Mn₃In₃TiSbO₁₂ in P2₁3 / ML-r2SCAN+U / modulus of elasticity in shear: 63 GPa
Al₂SiS in I4̄2d / ML-r2SCAN+rVV10 / modulus of elasticity in shear: 37 GPa
Zn₈In₃GaSn₄Pt₄ in P2₁ / ML-r²SCAN / modulus of elasticity in shear: 36 GPa
Ta4Pt4Te2C9 in P-3m1 / ML-r²SCAN / modulus of elasticity in shear: 50 GPa